| formula | space group | system | theory | remark | result |
|---|---|---|---|---|---|
| monoclinic Lu2Al2Ag3 | C2/m | - | ML-r2SCAN | - | Poisson ratio (ν) 0.29 |
| tetragonal Bi2O2Se(103)/monoclinic BaTi2O5(10-1) | - | - | ML-r2SCAN+rVV10 with HSE06 band edges | - | ΔE_c (Bi2O2Se relative to BaTi2O5) -1.2 eV |
| trigonal MgRh3In2 | P-3m1 | - | ML-r2SCAN | - | interband imaginary permittivity ε″ at 3 eV 10 |
| monoclinic NaHoW2O8 | P2/c | - | ML-r2SCAN | 4f levels left out | predicted minimum direct band gap 4.1 eV |
| cubic SeIrAs | F-43m | at T = 300 K | ML-r2SCAN | - | median group velocity of heat-carrying phonons 2.6 km/s |
| monoclinic Cs5KI6 | C2/m | - | ML-r2SCAN+rVV10 | - | effective hole mass for density of states calculations 6 m_0 |
| Rb2Pb(OH)6 | R-3 | at 300 K | ML-r2SCAN | - | lattice thermal conductivity at a grain size of 100 nm 1.4 W m⁻¹ K⁻¹ |
| monoclinic HfPTe4 | P2/m | - | ML-r2SCAN+rVV10 | - | ε″(633 nm) 12 |